# Estimates from a network trained on simulations for possibly hypothetical materials

ML-HSE06 gives B-site Be (Be<sub>B</sub>) in YAl<sub>3</sub>(BO<sub>3</sub>)<sub>4</sub> (No. 155) (remark: further charges may be stable) an acceptor ionization energy (0/-) of 1.04 eV.
ML-r2SCAN predicts that TmIn<sub>2</sub>Sn (No. 123) (remark: 4f levels left out) has a predicted band gap of 0.00 eV.
ML-HSE06 predicts that Pd<sub>2</sub>Pt<sub>2</sub>GeAs (No. 99) has a predicted band gap of 0.00 eV.
ML-r2SCAN+rVV10 predicts that Cu<sub>6</sub>Sn<sub>5</sub>(100) (C2/c) on a BAs(110) (F-43m) substrate (remark: this method failed a lab check) has a W<sub>sep</sub> of 1.41 J/m².
ML-r2SCAN+rVV10 gives Cu<sub>2</sub>U<sub>3</sub>Se<sub>7</sub> (No. 173) (remark: without LO-TO splitting) a top zone-centre optical mode of 220 cm^-1.
ML-r2SCAN predicts that Bi<sub>2</sub>VO<sub>6</sub> (No. 136) has a G-modulus of 64 GPa.
ML-r2SCAN gives LiMgAlSi<sub>3</sub>As<sub>6</sub> (No. 4) (remark: without LO-TO splitting) a top zone-centre optical mode of 435 cm^-1.
ML-HSE06 gives ZnHfTa2O8 (C2/c) an electronic dielectric constant of 4.37.
ML-r2SCAN+rVV10 predicts that BaAgBi(001) (No. 62) has an ionisation energy of 3.01 eV.
ML-r2SCAN+rVV10 with HSE06 band edges gives single-layer Bi<sub>2</sub>Se<sub>3</sub>/ZrSiS (remark: this method failed a lab check) a Schottky barrier height for electrons of -0.51 eV.
ML-r2SCAN+rVV10 predicts that Ge<sub>6</sub>H<sub>4</sub>N<sub>6</sub>O<sub>8</sub>Pb<sub>3</sub> (No. 15) has a conduction-band effective mass of 0.87 m_0.
ML-r2SCAN with hybrid band edges predicts that the La<sub>0.7</sub>N<sub>0.3</sub>O<sub>1.8</sub>–InP interface (remark: a learned potential made the glass; this method failed a lab check) has an electron tunneling barrier of 2.23 eV.